ZnSc₃ [#221] | ML-r²SCAN | interband contribution to ε_2 at 0.75 eV 38.6
AgMo₁₁Ga [#12] | ML-r²SCAN | interband contribution to ε_2 at 0.75 eV 81